However they are worded, all statements below give machine-learned estimates of the named method's results, not calculations or measurements. Some random noise has been added.

Question: For an interface holding H at a dose of 2.4e14 cm^-2 between Sb(0001) and Sr-ended cubic perovskite-type SrMoO3(001) (remark: not checked against measurements), what is the relaxed film-substrate work of separation in ML-predicted r2SCAN? Answer: 0.6 J/m2.
Based on ML-predicted HSE06, the defect binding energy (pair and separate parts all uncharged, positive means bound) for a defect pair in ZnS (F-43m) with C substituting for S next to Zr at an interstitial site is estimated at 5.4 eV.
We consider the Zn_i defect at the amorphous TiO2/Ge(001) interface (remark: an idealized interface; a learned potential made the glass), for which the ML-predicted r2SCAN best-site segregation energy is -2.6 eV.
The ML-predicted HSE06 neutral-pair binding energy for the 1NN complex of one Au atom in an interstitial position with a single H atom replacing Si in SiGe, ordered as zinc blende (the real alloy is random) is 2.9 eV.
In ML-predicted r2SCAN, the bulk-to-interface transfer energy (dopant energy at the best interface site minus that in the semiconductor) associated with one Na atom in an interstitial position located at the Si(110)/Ti2Pd boundary (remark: an idealized interface) is -1.2 eV.
What does ML-predicted r2SCAN give for the dopant segregation energy (best interface site relative to the semiconductor interior, negative if the interface is preferred) of a substitutional N atom at the Gd3Si5 (AlB2 type with ordered vacancies)/Ge(111) interface (remark: an idealized interface)? -2.13 eV.
Note on Ag(111) on MoB(112) (α-MoB structure) with an amount of N equivalent to 0.50 ML where the two meet (remark: this method has passed no lab check, and failed one on pairs that react): relaxed separation energy per unit area with ML-predicted r2SCAN+rVV10 is 1.30 J/m2.
This section concerns Li at an interstitial site at the interface of CaGe on Ge(001) (remark: an idealized interface), whose bulk-to-interface transfer energy (dopant energy at the best interface site minus that in the semiconductor) in ML-predicted r2SCAN is about -0.7 eV.
The ML-predicted HSE06 prediction for the binding energy (energy released when two neutral defects form a neutral pair) of Co substituting for Ge directly beside substitutional Cu in germanium is 0.1 eV.
ML-predicted r2SCAN predicts the dopant segregation energy for the S interstitial at an interface site in the Pt2Si (ThH2 type)/Si(110) stack (remark: an idealized interface) to be about -0.8 eV.
For the NTe2V complex in silicon (remark: all defects neutral), we find the ML-predicted HSE06 total vacancy-dopant binding energy to be about 8.22 eV.
If you need the impurity-modified work of separation for an interface holding 3.9 C atoms per square nanometre between RuAl(110) and MoB(112) (α-MoB structure) (remark: not checked against measurements), ML-predicted r2SCAN gives 3.7 J/m².
Going by ML-predicted HSE06, the pairwise binding energy for a single Na interstitial in the first coordination shell of the Nb_Cd substitutional defect in zinc-blende CdTe (remark: all defects neutral) should be about 0.90 eV.
